Calculated results with some random noise added

formula  symmetry  system  method  remark  result
monoclinic HfO₂  -  Mg on the Hf site adjacent to N on the O site  approximate hybrid DFT (HSE06)  -  association energy ((Mg_Hf-N_O)⁰ formed from Mg_Hf⁻² + N_O⁺², positive = bound) 1.83 eV
zinc-blende GaAs  F-43m  Be on the Ga site adjacent to the As vacancy  approximate hybrid DFT (HSE06)  v_As can rearrange into a lower defect  association energy (neutral pair from neutral constituents, positive = bound) 1.64 eV
rutile GeO₂  -  As on the Ge site adjacent to N on the O site  approximate hybrid DFT (HSE06)  As_Ge–N_O(+6) may not be converged; the host may rearrange around As_Ge–N_O(+6); N_O(+5) can rearrange into a lower defect; N_O(+5) may not be converged; the host may rearrange around N_O(+5)  association energy ((As_Ge-N_O)⁺⁶ formed from As_Ge⁺¹ + N_O⁺⁵, positive = bound) -0.51 eV
TiO₂  P4₂/mnm  interstitial Sb (Sbᵢ) diffusion, rutile, charge state +5  approximate DFT (r2SCAN)  r2SCAN's barrier changed by -0.58 eV from the smaller supercell to the larger, so it may not be converged in the cell's size  (0 0 1) in-plane migration barrier 1.37 eV
wurtzite AlN  P6₃mc  O on the N site adjacent to a N interstitial  approximate hybrid DFT (HSE06)  O_N–N_i(+2) is lower with its parts further apart; the host may rearrange around O_N–N_i(+2); the host may rearrange around O_N–N_i(+1)  double donor level (+2/+1) above E_v 1.4 eV
hexagonal GaN  -  Fe on the Ga site adjacent to a N interstitial  approximate hybrid DFT (HSE06)  -  association energy (E_F at the CBM, positive = bound) 0.93 eV
beta-Ga₂O₃  C2/m  In on the Ga site adjacent to the H interstitial  approximate hybrid DFT (HSE06)  at or just beyond a band edge in HSE06  transition level (+1/-1) above E_v 4.26 eV
2H-MoS2  P63/mmc  vacancy of Mo next to a vacancy of S  approximate hybrid DFT (HSE06)  a lower state of v_Mo–v_S(-1) may be missing  double acceptor level (-1/-2) above E_v 0.6 eV
CaF2  Fm-3m  Ga migration by the interstitial mechanism, fluorite-type, charge +1  approximate hybrid DFT (HSE06)  -  E_mig for 3D diffusion 1.63 eV
A-La₂O₃  -  F on the O site adjacent to N on the O site  approximate hybrid DFT (HSE06)  F_O–N_O(+2) has rearranged away from the named sites; the host may rearrange around F_O–N_O(+2); F_O–N_O(+1) is lower with its parts further apart  double donor level (+2/+1) above E_v 2.22 eV
tungstenite (WS₂)  P6₃/mmc  O on the S site adjacent to Ta on the W site  approximate hybrid DFT (HSE06)  -  association energy (neutral pair from neutral constituents, positive = bound) -0.23 eV
zinc-blende SiGe  -  O interstitial adjacent to the O interstitial, ordered alloy phase  approximate hybrid DFT (HSE06)  -  association energy ((Oᵢ-Oᵢ)⁰ formed from Oᵢ⁰ + Oᵢ⁰, positive = bound) 0.61 eV
diamond cubic Si  Fd-3m  Bi on Si's site next to P on Si's site  approximate hybrid DFT (HSE06)  -  donor level (+1/0) above E_v 0.7 eV
SiC  F-43m  O migration by the vacancy mechanism, 3C, on Si's site, paired with a vacancy of Si, charge -2, unpaired electrons: 2  approximate hybrid DFT (HSE06)  If the spin changes on the way, to 0 unpaired electrons, the barrier in r2SCAN could be as low as 6.79 eV; If the spin changes on the way, to 0 unpaired electrons, the barrier in HSE06 could be as low as 6.85 eV; In r2SCAN, in the smaller cell, this record's own spin lies at only 7.41 eV at the highest saddle of the path with 0 unpaired electrons  E_mig for 3D diffusion 9 eV
AlLaO₃  R-3c  interstitial Co (Coᵢ) diffusion, rhombohedral, charge state 0, unpaired electrons: 1  approximate DFT (r2SCAN)  -  E_mig for 3D diffusion 1.63 eV
β-Si₃N₄  -  Hf on the Si site adjacent to the N vacancy  approximate hybrid DFT (HSE06)  -  association energy ((Hf_Si-V_N)⁺¹ formed from Hf_Si⁰ + V_N⁺¹, positive = bound) 1.82 eV